Properties predicted by machine learning.

According to ML-HSE06 hybrid DFT, a (100)-oriented surface of K<sub>4</sub>CdSn<sub>3</sub>I<sub>12</sub> (P4/mbm) (from the bulk band edges) has an ionization potential of 5.29 eV. According to ML-r²SCAN+rVV10 with HSE06 band edges, WC-type ZrTe(10-10) on top of rhombohedral LaCuO<sub>2</sub>(01-12) (remark: this method failed a lab check) has an electron barrier of 2.56 eV. At the ML-r²SCAN+rVV10 level, a-Si-Se-Ge (27 at.% Se and 17 at.% Ge, balance Si) (remark: a learned potential made the glass) shows a density of 3.61 g/cm³. According to ML-HSE06 hybrid DFT, Ge replacing O in corundum-type Mg<sub>4</sub>Nb<sub>2</sub>O<sub>9</sub> (remark: further charges may be stable) has a transition level above valence band (0/-1) of 3.87 eV. At the ML-r2SCAN meta-GGA level, a (131)-oriented surface of NaPdRhO<sub>4</sub> (C2) shows a surface energy of 1.21 J/m². At the ML-r²SCAN+U level, CaSrCu2O4 (P4/mmm) shows a bulk modulus of 130 GPa. According to ML-r2SCAN meta-GGA, a (111)-oriented surface of Rb<sub>2</sub>LiAcH<sub>6</sub> (Fm-3m) has a surface energy of 0.28 J/m². According to ML-r²SCAN+rVV10, a (121)-oriented surface of Ba<sub>3</sub>Ge<sub>4</sub>Te (Pnma) (from the bulk band edges) has an ionization potential of 3.53 eV. At the ML-PBEsol with spin–orbit coupling level, Mg2AgGe (P4/mmm) shows a resistivity at 300 K of 9.5 μΩ cm. At the ML model of the study of a defect (r²SCAN+rVV10, against HSE06's band edges) level, Si replacing Al in CuAu-ordered CuAlS<sub>2</sub> (remark: further charges may be stable) shows a defect's formation energy in mid-gap, under the growth that favours it of 0.98 eV. At the ML-r²SCAN+U level, HgPd<sub>2</sub>O<sub>4</sub> (P2<sub>1</sub>/m) (remark: without LO-TO splitting) shows a highest zone-center phonon frequency of 632 cm⁻¹. According to ML-r²SCAN+rVV10, Re(0001) on Al-ended V2AlC(0001) (211 MAX structure) (remark: this method failed a lab check) has a work of separation of 4.51 J/m². According to ML-r²SCAN+rVV10, a Re(0001)/PbF<sub>2</sub>(111) stack (remark: this method failed a lab check) has a work of separation of 0.89 J/m². At the ML-r2SCAN meta-GGA level, AlZn<sub>3</sub>MoN<sub>5</sub> (C2) (remark: without LO-TO splitting) shows a highest zone-center phonon frequency of 861 cm⁻¹. According to ML-r²SCAN+rVV10, PmV<sub>2</sub>O<sub>6</sub>Br (Pbcm) has a formation energy of -2.78 eV per atom. According to ML-r2SCAN meta-GGA, Zn<sub>8</sub>NiPdPt (Immm) has a bulk modulus of 132 GPa.